Machine-learning estimates, not calculations

cubic TiC(100) covered by cubic VH2(110)
functional: ML-predicted r2SCAN+rVV10
work of separation: 2.47 J/m²

Pd(001) on Sc2Si2O7(110) (thortveitite structure)
functional: ML-predicted r2SCAN+rVV10
remark: this method failed a lab check: a work of adhesion's change between two substrates
work of separation: 0.98 J/m²

cubic Na2Se(110) covered by rhombohedral PtTe(0001)
functional: ML-predicted r2SCAN+rVV10
remark: this method failed a lab check: work of separation
work of separation: 0.39 J/m²

P63/mmc Tm(0001) on P-3m1 La2O2S(0001)
functional: ML-predicted r2SCAN+rVV10
remark: this method failed a lab check: work of separation
work of separation: 1.76 J/m²

Pbcn V2C(010) on Pm-3m YbHg(110)
functional: ML-predicted r2SCAN+rVV10
work of separation: 2.82 J/m²

orthorhombic Ti6Ge5(110) covered by cubic Pt(111)
functional: ML-predicted r2SCAN+rVV10
work of separation: 4.84 J/m²

rhombohedral Ba2NF(10-14) covered by hexagonal Re(0001)
functional: ML-predicted r2SCAN+rVV10
remark: this method failed a lab check: work of separation
work of separation: 1.44 J/m²

hexagonal WS2(0001) covered by cubic ZrMo2(111)
functional: ML-predicted r2SCAN+rVV10
remark: this method failed a lab check: work of separation
work of separation: 1.84 J/m²